Wherever a method is named below, the value is a machine-learned estimate of what it would give, not a calculation or measurement. Some random noise has been added.

ML-HSE06 binding energy of the complex (neutral defects, energy released on pairing) for a vacancy of Ti next to interstitial Ti in anatase TiO2 (I41/amd): 8.76 eV.
ML-HSE06 binding energy (positive if they attract) (between neutral defects) for Ti on Zr's site next to vanadium on Zr's site in monoclinic ZrO2 (P21/c): 0.6 eV.
Result for Cu at an interstitial site next to a Se-on-C substitution in 4H-silicon carbide, ML-HSE06 level, Eb (neutral defects, > 0 is attractive): about 0.3 eV.
Result for Cl on O's site next to Ge on Zr's site in monoclinic ZrO2 (P21/c), ML-HSE06 level, E_bind (isolated defects minus complex) for neutral defects: 1.8 eV.
ML-HSE06 binding energy (positive if they attract) (between neutral defects) for an interstitial oxygen atom complexed with an interstitial cobalt atom in diamond-cubic Ge (Fd-3m, no. 227): 0.9 eV.
Checked the ML-HSE06 binding energy (positive if they attract) (between neutral defects) for the complex formed by substitutional tungsten and an interstitial titanium atom in Si and got 2.1 eV.
The entry for an overlayer of W(110) on HfO2(001) (baddeleyite structure) with 4.4e14 atoms/cm² of nitrogen at the buried interface (remark: this method failed a lab check: a work of adhesion's change between two substrates) records the ML-r²SCAN+rVV10 work of separation as 2.17 J/m2.
